Machine-learning estimates, not calculations

- La(111) in contact with ZrC(001) (rock salt type): ML-r2SCAN+rVV10 (remark: this method has passed no lab check, and failed one on pairs that react) reversible work per unit area to separate the interface into two free surfaces 2.16 J/m2
- TiTe₂(0001) [P3̄m1] grown on HfZrO₄(110) [P1̄] [baddeleyite (110)]: ML-r2SCAN+rVV10 (remark: this method failed a lab check: work of separation) work per unit area to separate the interface into two free surfaces 0.45 J/m2
- Tb(101̄1) [P6₃/mmc] grown on CoSi(111) [P2₁3]: ML-r2SCAN+rVV10 work per unit area to separate the interface into two free surfaces 3.85 J/m2
- ZrNi₃(101̄0) [P6₃/mmc] grown on IrO₂(100) [P4₂/mnm]: ML-r2SCAN+rVV10 work per unit area to separate the interface into two free surfaces 4.61 J/m2
- TmTl(110) [Pm3̄m] grown on SnS₂(0001) [P3̄m1]: ML-r2SCAN+rVV10 (remark: this method failed a lab check: work of separation) work per unit area to separate the interface into two free surfaces 1.86 J/m2
- C2/c BiVO4(010) on Cmcm MgTi2O5(110): ML-r2SCAN+rVV10 work per unit area to separate the interface into two free surfaces 1 J/m2
- Mo₅Si₃(100) [I4/mcm] grown on WSi₂(001) [I4/mmm]: ML-r2SCAN+rVV10 work per unit area to separate the interface into two free surfaces 4.22 J/m2
- Au(001) in contact with ReB₂(112̄0) (rhenium diboride type): ML-r2SCAN+rVV10 (remark: this method has passed no lab check, and failed one on pairs that react) reversible work per unit area to separate the interface into two free surfaces 3.11 J/m2
- LaPd₃(110) [Pm3̄m] grown on SrP(101̄0) [P6̄2m]: ML-r2SCAN+rVV10 (remark: this method failed a lab check: work of separation) work per unit area to separate the interface into two free surfaces 2.21 J/m2
- NiS(112̄0) [R3m] grown on KCl(100) [Fm3̄m]: ML-r2SCAN+rVV10 (remark: this method failed a lab check: work of separation) work per unit area to separate the interface into two free surfaces 0.28 J/m2
- B₆As(011̄2) [R3̄m] grown on CsAgO(100) [I4/m]: ML-r2SCAN+rVV10 work per unit area to separate the interface into two free surfaces 1.13 J/m2
- Pa-3 CuS2(100) on Pm-3m KMgH3(110): ML-r2SCAN+rVV10 (remark: this method failed a lab check: work of separation) work per unit area to separate the interface into two free surfaces 0.7 J/m2
- Pb(100) [Fm3̄m] grown on V₆Si₅(010) [Ibam]: ML-r2SCAN+rVV10 work per unit area to separate the interface into two free surfaces 1.81 J/m2
- AlN(112̄0) [P6₃mc] grown on MgPdF₆(011̄2) [R3̄]: ML-r2SCAN+rVV10 work per unit area to separate the interface into two free surfaces 2.26 J/m2
- I4/mcm TiSb2(112) on Cmc21 Al4CO4(010): ML-r2SCAN+rVV10 (remark: this method failed a lab check: work of separation) work per unit area to separate the interface into two free surfaces 1.11 J/m2
- BaPd(010) [Cmcm] grown on SrWO₄(112) [I4₁/a]: ML-r2SCAN+rVV10 (remark: this method failed a lab check: work of separation) work per unit area to separate the interface into two free surfaces 0.59 J/m2
- Pnma SrY2O4(001) on P-6m2 InSe(0001): ML-r2SCAN+rVV10 work per unit area to separate the interface into two free surfaces 0.42 J/m2
- ZrTe(101̄0) [P6̄m2] grown on W(111) [Im3̄m]: ML-r2SCAN+rVV10 work per unit area to separate the interface into two free surfaces 2.1 J/m2
- Fm-3m NbN(100) on Im-3m Li(110): ML-r2SCAN+rVV10 work per unit area to separate the interface into two free surfaces 1.7 J/m2
- Pnma Sb2S3(100) on P4/nmm BiOF(001): ML-r2SCAN+rVV10 work per unit area to separate the interface into two free surfaces 0.26 J/m2
- HfRu(110) [Pm3̄m] grown on MoP(0001) [P6̄m2]: ML-r2SCAN+rVV10 work per unit area to separate the interface into two free surfaces 4.86 J/m2
- InAs(100) [F4̄3m] grown on GdInO₃(101̄0) [P6₃cm]: ML-r2SCAN+rVV10 work per unit area to separate the interface into two free surfaces 1.28 J/m2
- CoB(110) [Pnma] grown on CaMoO₄(101) [I4₁/a]: ML-r2SCAN+rVV10 (remark: this method failed a lab check: work of separation) work per unit area to separate the interface into two free surfaces 1.2 J/m2
- Pnma NiGe(001) on I4/mmm SrGa4(103): ML-r2SCAN+rVV10 work per unit area to separate the interface into two free surfaces 1.76 J/m2